Surrogate-model predictions

We ran ML-estimated HSE06 on W on the Mo sublattice in the first coordination shell of an extra Fe atom between lattice sites in 2H-MoS2 (P63/mmc) and found that its equilibrium binding energy at the conduction band's bottom is -0.05 eV.

When As on Hf's site next to La on Hf's site in o-HfO2 (Pca21) is calculated with estimated HSE06, the defect-pair binding energy for As_Hf(+1) + La_Hf(+1) → As_Hf–La_Hf(+2) is 0.54 eV.

We ran ML-r2SCAN on Zn migration by the interstitial mechanism in ZrSiO4 (I41/amd) (zircon-type, charge 0) and found that its migration enthalpy is 0.36 eV.

When one Co atom in an interstitial position with the Be_i defect as its nearest neighbour in silicon is calculated with surrogate HSE06 (remark: shallow levels aren't counted), the +1/0 thermodynamic level (from VBM) is 1.1 eV.

We ran ML-HSE06 on a nearest-neighbor pair of a Sc_Ga substitution and Ag in place of one Ga atom in β-Ga2O3 and found that its binding energy in the neutral charge state is 0.08 eV.

When the 1NN complex of the Li_i defect with Cu at an interstitial site in α-quartz SiO2 is calculated with ML-HSE06 (remark: shallow levels aren't counted), the +2/0 ionization level above the VBM is 4.38 eV.

We ran ML-estimated HSE06 on Sc occupying one Ga site immediately neighbouring the As_Ga substitutional defect in wurtzite GaN (P63mc) and found that its reaction energy gain for As_Ga(+2) + Sc_Ga(0) → As_Ga–Sc_Ga(+2) is 0.13 eV.

We ran ML-predicted HSE06 on N on O's site next to W on Zr's site in monoclinic ZrO2 (P21/c) and found that its reaction energy gain for N_O(-1) + W_Zr(-1) → N_O–W_Zr(-2) is -0.08 eV.

We ran ML-HSE06 on Ba on Hf's site next to La on Si's site in HfSiO4 (I41/amd) (remark: shallow levels aren't counted) and found that its ε(0/-1) above the valence band maximum is 1.35 eV.

We ran ML-predicted HSE06 on the Cl_C-Pd_C complex in 4H-SiC (remark: shallow levels aren't counted) and found that its E(+2/+1) − E_VBM is 1.3 eV.

We ran ML-HSE06 on a complex of an Al vacancy and interstitial Be in θ-Al2O3 (C2/m) (remark: shallow levels aren't counted) and found that its transition level for +1/0 relative to the VBM is 0.42 eV.

When F on C's site next to Mg on C's site in diamond is calculated with surrogate HSE06, the energy released by the reaction F_C(-1) + Mg_C(-2) → F_C–Mg_C(-3) is 3.78 eV.

We ran estimated HSE06 on a complex of a molybdenum atom occupying an yttrium site and interstitial lithium in cubic Y2O3 (Ia-3) and found that its binding energy of the +4 complex is -0.48 eV.

When a complex of copper on the aluminum site and a Cr_i interstitial in zinc-blende AlAs (F-43m) is calculated with ML-predicted HSE06, the binding energy when E_F lies at the conduction band's bottom is 0.49 eV.

When diffusing Mo interstitials carrying total charge +6 in garnet Y3Al5O12 is calculated with surrogate r2SCAN, the migration barrier is 1.96 eV.

We ran ML-predicted HSE06 on Al(i) in charge state +3 in InP (F-43m) (zinc-blende) and found that its energy barrier for diffusion (excluding formation) is 1.45 eV.